Pt2Sc2O7 (space group Fd-3m) was studied in ML-hybrid DFT (HSE06), where its estimated minimum vertical band gap in the presence of SOC equals 3.75 eV. Within ML-r²SCAN+rVV10, BeHgO2 (space group P41212) is found to have an estimated minimum vertical band gap in the presence of SOC of 1.87 eV. Within ML-r²SCAN+rVV10, Cs2SeS4 (space group C2/m) is found to have an estimated minimum vertical band gap in the presence of SOC of 1.82 eV. Within ML-r²SCAN+rVV10, ThAgNaTe3 (space group Cmcm) is found to have an estimated minimum vertical band gap in the presence of SOC of 1.37 eV. PbAsO2Cl (space group P212121) was studied in ML-DFT (r2SCAN), where its estimated minimum vertical band gap in the presence of SOC equals 3.40 eV. LuGd2SbO6 (space group R-3) was studied in ML-DFT (r2SCAN), where its estimated minimum vertical band gap in the presence of SOC equals 2.64 eV. Within ML-hybrid DFT (HSE06), Y2ZrB4Mo6O26 (space group Cc) is found to have an estimated minimum vertical band gap in the presence of SOC of 2.10 eV. Within ML-hybrid DFT (HSE06), Bi2Ge3O9 (space group P63/m) is found to have an estimated minimum vertical band gap in the presence of SOC of 4.46 eV. PrBr2Cl (space group P21/m) was studied in ML-hybrid DFT (HSE06) (remark: 4f levels left out), where its estimated minimum vertical band gap in the presence of SOC equals 4.55 eV. Within ML-hybrid DFT (HSE06), PbNa2K3F9 (space group P-3m1) is found to have an estimated minimum vertical band gap in the presence of SOC of 4.43 eV. Within ML-r²SCAN+rVV10, Pb6Bi2Se2S7 (space group R-3m) is found to have an estimated minimum vertical band gap in the presence of SOC of 0.09 eV. Pa2BaRb2O7 (space group I4/mmm) was studied in ML-hybrid DFT (HSE06), where its estimated minimum vertical band gap in the presence of SOC equals 4.76 eV.